ML-r²SCAN gives a (11-20) slab of B2SO6 [R32] an ionization energy of 8.8 eV.

ML-r2SCAN+rVV10 predicts that a (100) slab of Sn2HgBeAs4 [I-4] has an ionization energy of 5.0 eV.

ML-r2SCAN+U gives the (231) surface of Cd2In2O5 [Ima2] an ionization energy of 5.9 eV.

ML-r²SCAN gives a (100) slab of TaLaO4 [I4_1md] an ionization energy of 6.6 eV.